Estimated by a model fitted to DFT

crystal  functional  remark  result
TaAs(001) [I4_1md] covered by Cd(10-11) [P6_3/mmc]  ML-r2SCAN+rVV10  -  work of separation (WoS) 2.62 J/m²
Pb(001)/Mo5Si3(101) stack  ML-r2SCAN+rVV10  this method has passed no lab check, and failed one on pairs that react  interfacial cleavage energy 1.92 J/m²
CaIn2P2(0001) [P6_3/mmc] covered by ZnSnAs2(110) [I-42d]  ML-r2SCAN+rVV10  -  work of separation (WoS) 1.43 J/m²
MnAs(10-10) [P6_3/mmc] covered by PrCd(111) [Pm-3m]  ML-r2SCAN+rVV10  -  work of separation (WoS) 2.07 J/m²
CuAu(001) [P4/mmm] covered by TiGa3(112) [I4/mmm]  ML-r2SCAN+rVV10  -  work of separation (WoS) 2.97 J/m²
Pm-3m CsCl(100) on P-3m1 TiS2(0001)  ML-r2SCAN+rVV10  -  work of separation (WoS) 0.16 J/m²
LuN(100) [Fm-3m] covered by GeSe(100) [Pnma]  ML-r2SCAN+rVV10  -  work of separation (WoS) 0.75 J/m²
CuAu(101)/Y2SiO5(001) stack  ML-r2SCAN+rVV10  this method failed a lab check: a work of adhesion's change between two substrates  interfacial cleavage energy 0.88 J/m²
Fm-3m LiI(100) on I4/mmm Sr4P2O(001)  ML-r2SCAN+rVV10  -  work of separation (WoS) 0.51 J/m²
Co2MnSi(110) [Fm-3m] covered by Pt(100) [Fm-3m]  ML-r2SCAN+rVV10  -  work of separation (WoS) 4.73 J/m²
Pnma TiSi(110) on P-3m1 Ta2C(10-10)  ML-r2SCAN+rVV10  -  work of separation (WoS) 4.6 J/m²
ZrTe(10-11) [P-6m2] covered by YGe3(010) [Cmcm]  ML-r2SCAN+rVV10  -  work of separation (WoS) 2.42 J/m²
RbGeI3(100) [Pm-3m] covered by BaTiO3(11-20) [R3m]  ML-r2SCAN+rVV10  -  work of separation (WoS) 0.48 J/m²
NbAu2(10-10) [P6/mmm] covered by LaSe(100) [Fm-3m]  ML-r2SCAN+rVV10  -  work of separation (WoS) 2.09 J/m²
Ti5Si3(10-10) [P6_3/mcm] covered by Ti3Ge(110) [I-4]  ML-r2SCAN+rVV10  -  work of separation (WoS) 3.8 J/m²
TiGe2(001) [Fddd] covered by Co(111) [Fm-3m]  ML-r2SCAN+rVV10  -  work of separation (WoS) 3.83 J/m²
GaO2H(100) [Pnma] covered by TaN(10-10) [P-6m2]  ML-r2SCAN+rVV10  this method failed a lab check: work of separation  work of separation (WoS) 1.01 J/m²
Pbcn FeAl3Si2(001) on Pm-3m RbAu(110)  ML-r2SCAN+rVV10  this method failed a lab check: work of separation  work of separation (WoS) 1.62 J/m²
CaZrO3(001) [Pnma] covered by AgCl(100) [Fm-3m]  ML-r2SCAN+rVV10  -  work of separation (WoS) 0.73 J/m²
Hf(0001)/PbF2(110) stack  ML-r2SCAN+rVV10  this method failed a lab check: a work of adhesion's change between two substrates  interfacial cleavage energy 2.53 J/m²
Ni3S2(10-11) [R32] covered by HfW2(100) [Fd-3m]  ML-r2SCAN+rVV10  -  work of separation (WoS) 3.78 J/m²
P6222 TaGe2(0001) on P3121 GeO2(10-10)  ML-r2SCAN+rVV10  this method failed a lab check: work of separation  work of separation (WoS) 2.66 J/m²
SmRh(100) [Pm-3m] covered by MoGe2(100) [Pnma]  ML-r2SCAN+rVV10  -  work of separation (WoS) 3.79 J/m²
HfMo2(110) [Fd-3m] covered by Cr3Si(110) [Pm-3n]  ML-r2SCAN+rVV10  -  work of separation (WoS) 5.51 J/m²
BaCu2Se2(001) [Pnma] covered by Co(0001) [P6_3/mmc]  ML-r2SCAN+rVV10  this method failed a lab check: work of separation  work of separation (WoS) 2.15 J/m²
Hf2N2S(0001) [P-3m1] covered by Bi2Ru2O7(111) [Fd-3m]  ML-r2SCAN+rVV10  this method failed a lab check: work of separation  work of separation (WoS) 2.46 J/m²
TaTe4(100) [P4/mcc] covered by TaAs(001) [I4_1md]  ML-r2SCAN+rVV10  -  work of separation (WoS) 2.2 J/m²
GaS(0001) [P6_3/mmc] covered by K2S3(110) [Cmc2_1]  ML-r2SCAN+rVV10  -  work of separation (WoS) 0.23 J/m²
InSb(100) [F-43m] covered by LaP(100) [Fm-3m]  ML-r2SCAN+rVV10  -  work of separation (WoS) 0.72 J/m²
NiMnSb(111) [F-43m] covered by Bi2Ir2O7(111) [Fd-3m]  ML-r2SCAN+rVV10  -  work of separation (WoS) 3.44 J/m²
ScF3(110) [Pm-3m] covered by GaAs(110) [F-43m]  ML-r2SCAN+rVV10  -  work of separation (WoS) 0.85 J/m²
RbGeI3(110) [Pm-3m] covered by Hf3Al3C5(0001) [P6_3/mmc]  ML-r2SCAN+rVV10  this method failed a lab check: work of separation  work of separation (WoS) 1.27 J/m²